hexagonal Ti(0001)/hexagonal PtSn(10-10) was studied in ML-r2SCAN+rVV10, where its contact potential equals 0.21 eV.
Within ML-r2SCAN+rVV10, body-centered cubic Li(111)/face-centered cubic Al(111) is found to have a contact potential of -1.19 eV.
Within ML-r2SCAN+rVV10, P4/mbm Nb3B2(111) on P-6m2 WN(10-10) is found to have a contact potential of -0.80 eV.
Within ML-r2SCAN+rVV10, I4/mmm TiAl3(112) on Fm-3m Ni(111) is found to have a contact potential of -0.75 eV.
Within ML-r2SCAN+rVV10, P63/mmc La(0001) on I4/mmm TiAl3(101), fit 4 is found to have a contact potential of -1.06 eV.
Within ML-r2SCAN+rVV10, hexagonal TaSi2(0001)/hexagonal MoC(11-20) is found to have a contact potential of -0.10 eV.
orthorhombic Pt2Ge3(100)/rhombohedral PdCoO2(0001) was studied in ML-r2SCAN+rVV10, where its contact potential equals 0.14 eV.
tetragonal Mo2N(001)/tetragonal SrGa4(112) was studied in ML-r2SCAN+rVV10, where its contact potential equals -0.20 eV.
face-centered cubic Pt(111)/cubic LaH2(111) was studied in ML-r2SCAN+rVV10, where its contact potential equals 3.22 eV.
Within ML-r2SCAN+rVV10, tetragonal MnPd(001)/cubic LaSn3(100) is found to have a contact potential of 0.44 eV.
Within ML-r2SCAN+rVV10, D0a Cu3Al(100)/hexagonal close-packed Os(0001) is found to have a contact potential of -0.55 eV.
Within ML-r2SCAN+rVV10, Pm-3m YbIn(110) on P63/mmc AlTi4N3(0001) is found to have a contact potential of -1.20 eV.